A fitted model's guesses for known or invented materials (not simulated directly)

When the oxygen self-interstitial (O_i) in Sm2V2SeO7 in P-3m1 is calculated with ML-r2SCAN with HSE06 band edges (remark: further charges may be stable; 4f levels left out), the acceptor level (0/−1) above E_v is 1.23 eV.

We ran ML-DD-RSH-CAM on Hg on Te's site in ZnHgTe2 in Pmc21 (remark: further charges may be stable) and found that its acceptor level (0/−1) above E_v is 1.13 eV.

When lithium substituting for strontium (Li_Sr) in Sr2Mg3H10 in C2/m is calculated with ML-r2SCAN with HSE06 band edges (remark: further charges may be stable), the acceptor level (0/−1) above E_v is 1.14 eV.

We ran ML-DD-RSH-CAM on carbon substituting for oxygen (C_O) in In(NO3)3 in Cc (remark: further charges may be stable) and found that its acceptor level (0/−1) above E_v is 5.90 eV.